Crystal; Space group; System; Functional; Remark; Result
tetragonal AgCu2AsMg4; No. 121; (103)-oriented surface; ML-r2SCAN; -; γ_surf 0.84 J/m²
trigonal ScZnRbCl6; No. 163; -; ML-r²SCAN+rVV10; -; hole effective mass mh* 9.5 mₑ
amorphous Si56Mg29Y8Sc7 oxide; -; -; an ML model of a learned potential; -; ρ_mass 2.81 g/cm^3
orthorhombic In2PbCuSr6O12; No. 69; -; ML-r²SCAN and HSE06; -; high-frequency dielectric constant ε∞ 3.88
tetragonal AgSb4Te12Pb4Au3; No. 139; -; ML-r²SCAN+rVV10; -; formation enthalpy -0.17 eV per atom
InAs/In0.9375Ga0.0625As0.3125P0.6875 on In0.25Ga0.75As(001); -; -; ML-HSE06 with spin–orbit coupling; this method failed a lab check; CBM of In0.9375Ga0.0625As0.3125P0.6875 relative to InAs 0.33 eV
hexagonal BeSc2N; No. 194; (10-12)-oriented surface; ML-r2SCAN; -; γ_surf 1.32 J/m²
tetragonal CuFe2O4; No. 130; (001)-oriented surface; ML-r²SCAN+U; -; γ_surf 1.20 J/m²
orthorhombic Pb3Li14Rb2O14; No. 71; Tl_Pb, growth conditions most conducive to defect formation; ML-r²SCAN with HSE06 band edges; further charges may be stable; formation energy ΔEf with the Fermi level at the center of the bandgap 0.81 eV
Ge0.37Te0.3Se0.33 glass; -; -; ML-r²SCAN+D3; a learned potential made the glass; ΔE_form -0.05 eV per atom
orthorhombic Cu2Na4Te2O; No. 63; (311)-oriented surface; ML-r2SCAN; -; γ_surf 0.33 J/m²
triclinic Fe2LaLi5Ba2O9; No. 2; -; ML-r²SCAN+U; -; effective mass of electrons 21.6 mₑ